Estimates, from a fitted model

Columns: ML-estimated highest Γ-point phonon frequency [cm^-1]; ML-estimated thermal conductivity [W/m·K]
Li<sub>2</sub>CuH<sub>2</sub>SeS<sub>2</sub>: 2144 1.95
Sr<sub>2</sub>Al<sub>3</sub>Ge<sub>8</sub>Cl<sub>3</sub>O<sub>21</sub>: 971 2.70
Na<sub>4</sub>AlO<sub>4</sub>: 756 2.68
SrTiF6: 650 2.02
FeH<sub>2</sub>SeO<sub>5</sub>: 2274 2.87
Mn<sub>2</sub>O: 476 9.9
NdV<sub>0.3</sub>Cr<sub>0.7</sub>O<sub>3</sub>: 705 3.55
KPdC<sub>2</sub>: 2138 5.9
CoYSe<sub>3</sub>: 249 1.63
O<sub>2</sub>LiMn(CN)<sub>6</sub>: 2272 3.16
NiAsS<sub>3</sub>: 435 3.60
K<sub>4</sub>MgP<sub>2</sub>: 406 1.50
FeCu2Si3SbO12: 1079 4.07
CuLiPS4 (P21/c): 581 1.74
Ba13Te2P3S15F7: 644 0.80
Cs2Se: 102 0.78